Machine-learning estimates, not calculations

estimated r²SCAN+rVV10 gives P4/nmm PrOI(001) deposited on P6₃mc CdS(10-10) a work of separation of 0.25 J/m².
estimated r²SCAN+rVV10 gives Al₃Sc(111) bonded to orthorhombic perovskite-type CaSnO₃(001) (remark: this method failed a lab check: a work of adhesion's change between two substrates) a work of separation of 2.6 J/m².
estimated r²SCAN+rVV10 predicts that Im-3m Mo(111) deposited on P6/mmm ThNi₂(10-10) has a work of separation of 4.91 J/m².
estimated r²SCAN+rVV10 predicts that Pm-3m Ti₃AlN(100) deposited on I4/m Ta₄N₅(100) has a work of separation of 3.14 J/m².
estimated r²SCAN+rVV10 predicts that Ir(111) bonded to Sr-ended cubic perovskite-type SrMoO₃(001) (remark: this method has passed no lab check, and failed one on pairs that react) has a work of separation of 1.73 J/m².
estimated r²SCAN+rVV10 gives P-31m Ta₂N(0001) deposited on Pm-3m VIr₃(111) a work of separation of 6.16 J/m².
estimated r²SCAN+rVV10 gives P2₁3 PdGa(110) deposited on P6₃mc CdSe(11-20) (remark: this method failed a lab check: work of separation) a work of separation of 0.95 J/m².
estimated r²SCAN+rVV10 gives P4/mmm TaRu(111) deposited on Pnma BaH₂(100) (remark: this method failed a lab check: work of separation) a work of separation of 2.54 J/m².
estimated r²SCAN+rVV10 predicts that Pm-3n Mo₃Si(100) deposited on Pm-3m LaPb₃(111) has a work of separation of 2.33 J/m².
estimated r²SCAN+rVV10 predicts that Fd-3m LiZn(100) deposited on Cmcm LaRh(001) has a work of separation of 1.74 J/m².
estimated r²SCAN+rVV10 predicts that Pbcn W₂C(010) deposited on P6/mmm CoSn(20-21) has a work of separation of 3.6 J/m².
estimated r²SCAN+rVV10 gives Pbcn MgTe2O5(001) on Pm-3m CsBr(110) a work of separation of 0.29 J/m².
estimated r²SCAN+rVV10 predicts that P4/mmm MnPt(001) on P-6m2 WN(0001) has a work of separation of 5.22 J/m².
estimated r²SCAN+rVV10 predicts that Fm-3m Ca(100) deposited on P-3m1 MgO₂H₂(0001) (remark: this method failed a lab check: work of separation) has a work of separation of 0.41 J/m².
estimated r²SCAN+rVV10 gives P4/nmm BiOCl(001) deposited on Fm-3m K₂Se(111) a work of separation of 0.21 J/m².
estimated r²SCAN+rVV10 gives P42/mnm Ti2N(111) on P63/mmc WSe2(0001) (remark: this method failed a lab check: work of separation) a work of separation of 1.22 J/m².
estimated r²SCAN+rVV10 predicts that R-3m MoB₂(10-14) deposited on Fm-3m AgBr(100) (remark: this method failed a lab check: work of separation) has a work of separation of 1.15 J/m².
estimated r²SCAN+rVV10 gives I4/mmm In(001) deposited on C2/m CuNbO₃(110) (remark: this method failed a lab check: work of separation) a work of separation of 0.59 J/m².
estimated r²SCAN+rVV10 gives P4/nmm BiOBr(001) deposited on Fm-3m Na₂O(110) a work of separation of 0.34 J/m².
estimated r²SCAN+rVV10 predicts that P-3m1 Ni2In3(01-11) on P63/mmc Sr(10-10) has a work of separation of 1.67 J/m².
estimated r²SCAN+rVV10 predicts that Pm-3m ScRh₃(110) deposited on Fd-3m HfW₂(111) has a work of separation of 6.05 J/m².
estimated r²SCAN+rVV10 gives P6₃cm GdInO₃(11-20) deposited on P2₁/c Sr₂B₂O₅(100) a work of separation of 0.85 J/m².
estimated r²SCAN+rVV10 predicts that Im-3m Fe(110) on Pnma SnSe(100) (remark: this method failed a lab check: work of separation) has a work of separation of 1.89 J/m².
estimated r²SCAN+rVV10 gives P-3m1 NiTe2(0001) on Pn-3m Ag2O(110) (remark: this method failed a lab check: work of separation) a work of separation of 0.96 J/m².